ML-r2SCAN gives CuTlSe₂ (space group I4̄2d) a shear modulus of 20.5 GPa.

ML-r2SCAN gives the Ti(Cd) alloy at 550 K a free energy of segregation to grain boundaries of -0.26 eV.

ML-r²SCAN+U predicts that the (101̄4) surface of calcium hexafluoroplatinate(IV) (space group R3̄) (from the bulk band edges) has an ionization energy of 8.53 eV.

an ML model of a dielectric-dependent hybrid with spin–orbit coupling predicts that the β-Al₀.₇₅In₀.₂₅GaO₃/β-(Al₀.₇₅In₀.₂₅)₂O₃ heterojunction, strained to β-Al₀.₂₅Ga₁.₇₅O₃ (010) (remark: this method failed a lab check) has an electron barrier from the first layer into the second of 0.28 eV.

ML-r2SCAN predicts that Sb3Pt on amorphous Al2O3 (remark: a learned potential made the glass; this method failed a lab check) has an effective work function of 4.73 eV.

ML-r2SCAN predicts that Ti₂Sc₂O₅Se₂ (space group I4/mmm) has a static permittivity of 41.7.

ML-r2SCAN gives Tc₂CoInSc₄ (space group Fm3̄m) an energy of formation of -0.27 eV/atom.

ML-r²SCAN+rVV10 predicts that P63/mmc Ru(0001) on Cmcm Ta3N5(001) (remark: this method failed a lab check) has a work of separation of 2.58 J/m².

ML-r2SCAN gives Al₂Li₆Si (space group P3̄m1) a shear modulus of 29.2 GPa.

ML-r2SCAN gives RuU₂N₂ (space group I4/mmm) a plasma frequency of 2.73 eV.

ML-r²SCAN+rVV10 with HSE06 band edges gives the Tl (0001)/NaCl (001) (rock salt structure) interface an electron barrier of 2.48 eV.

ML-HSE06 with spin–orbit coupling gives the AlAsSb (Sb fraction 0.3125)/InAlP (In fraction 0.9375) heterojunction, strained to GaAs (001) (remark: this method failed a lab check) a hole barrier from the first layer into the second of 0.44 eV.

an ML model of a dielectric-dependent hybrid with spin–orbit coupling predicts that the KTa₀.₇₅Nb₀.₂₅O₃/K₀.₅Ag₀.₅Nb₀.₇₅Sb₀.₂₅O₃ heterojunction, strained to SrGeO₃ (001) (remark: this method failed a lab check) has a hole barrier from the first layer into the second of -0.48 eV.

ML-r²SCAN+rVV10 predicts that monolayer InSe on Ca2N has a unrelaxed work of separation of 2.38 J/m².

ML-r²SCAN+rVV10 with HSE06 band edges gives NbSe₂ (0001)/RbSmO₂ (101̄4), fit 2 (remark: this method failed a lab check; 4f levels left out) an electron barrier of 4.05 eV.

ML-r²SCAN+rVV10 with HSE06 band edges predicts that the BaF₂ (111)/Cu₂ZnSnS₄ (100) interface, fit 2 has a valence offset (film less substrate) of -3.38 eV.

ML-r2SCAN predicts that Ni₃SrAs₃(211) (space group Pm3̄n) has a surface energy of 0.61 J/m2.

ML-HSE06 predicts that KSrTi5SiAg2Te14 (space group I222) has a predicted band gap of 0.13 eV.

ML-r2SCAN gives AgCu₆Ga₃In₈Se₂₀ (space group P6₃/mmc) a hole mass of 1.43 m_e.

ML-r2SCAN predicts that the (105) surface of V3Zn2CoW2 (space group P4mm) has an adsorption energy of H by r2SCAN of -1.10 eV.

ML-r2SCAN gives a CoSi₂/BeTe (110) Schottky contact an interface energy of 1.68 J/m².

ML-r²SCAN+rVV10 predicts that C₉H₁₇NO₄ (space group P2₁) has a shear modulus of 7.0 GPa.

an ML model of a dielectric-dependent hybrid with spin–orbit coupling predicts that the β-Al₀.₅In₀.₂₅Ga₁.₂₅O₃/β-(Al₀.₆₂₅Ga₀.₃₇₅)₂O₃ heterojunction, strained to β-Al₀.₅In₀.₂₅Ga₁.₂₅O₃ (001) (remark: this method failed a lab check) has an electron barrier from the first layer into the second of 0.86 eV.

ML-r²SCAN+U predicts that MnCu₃NaTeO₆ (space group C2) has an energy of formation of -1.19 eV/atom.